compound; space group; case; theory; remark; result
Ru₆Na₄K₈Cl₃₀O₃; I4/mmm; -; ML-r2SCAN+rVV10; -; hole mass 7 m_e
Os₃NbSc₂; Cmmm; -; ML-r2SCAN; -; shear modulus 108 GPa
AlRu₅Zr₂B₂; P4/mbm; -; ML-r2SCAN; -; formation energy -0.7 eV/atom
Zr; Pm-3n; dilute Mn solute; ML-r2SCAN; -; heat of solution from its element 0.3 eV
In0.25Ga0.75As0.125P0.875/In0.5Al0.125Ga0.375As on InP(001); -; -; ML-HSE06 + SOC; this method failed a lab check; hole barrier from the first layer into the second 0.0 eV
YAlO₃ (001)/Sb₂Se₃ (100); -; -; ML-r2SCAN+rVV10 with HSE06 band edges; -; valence offset (film less substrate) -2.1 eV
interface of InₓAl₁₋ₓAs (x = 0.4375) with GaAs₁₋ₓSbₓ (x = 0.5), (001) orientation, at the in-plane lattice constant of GaAs₀.₃₇₅Sb₀.₆₂₅; -; -; ML-HSE06 + SOC; this method failed a lab check; hole barrier from the first layer into the second -0.6 eV
Nb₅Sb₂Te₂; C2/m; -; ML-r2SCAN+rVV10; -; bulk modulus 99 GPa
Ta₄N₅; C2/m; (201) facet; ML-RPBE; -; adsorption energy of H by RPBE -0.3 eV
AlGaAs₂ (110) covered by Ti₅Ge₃; -; -; ML-r2SCAN; -; interface energy 0.7 J/m²
Zr₃S; R-3c; (01-12) facet; ML-PBEsol; -; surface energy 1.7 J/m2
TaNi2 on α-Ga2O3(0001); -; -; ML-r2SCAN with HSE06 band edges; this method failed a lab check; electron barrier 0.4 eV